Output of a DFT surrogate for possibly hypothetical materials (not simulated directly).

[ML-r²SCAN] Al3La–a-Al2O3 interface (remark: a learned potential made the glass): unrelaxed interfacial separation energy per unit area = 1.75 J m-2